Rough figures, taken from calculations and perturbed at random

Compound  System  Method  Energy of the -3/-4 transition above the valence band top [eV]
polar orthorhombic HfO2  Si on Hf's site next to a vacancy of O  approximate HSE06  5.81